Estimated by a model fitted to DFT

crystal; system; theory; result
theta-Al2O3; one Co atom in an interstitial position and an interstitial Co atom on neighbouring sites; ML-HSE06; binding energy (positive if they attract) (Co_i(0) + Co_i(+1) → Co_i–Co_i(+1)) 0.5 eV
4H-SiC; C on Si's site next to Ti on Si's site; ML-HSE06; energy lowering upon pairing, C_Si(0) + Ti_Si(-1) → C_Si–Ti_Si(-1) 0.26 eV
wurtzite AlN; substitutional Mn on the Al site next to H at an interstitial site; surrogate HSE06; binding energy of the pair in charge state +2 -0.3 eV
monoclinic HfO2; nearest-neighbour configuration of the Co_i defect and the C_O substitutional defect; ML-estimated HSE06; fixed-charge binding energy (q = +1) 1.91 eV
bixbyite In2O3; Zn replacing an In atom paired with a V_In vacancy; ML-HSE06; Fermi-level-dependent binding energy at the host's own trapped hole's level 0.91 eV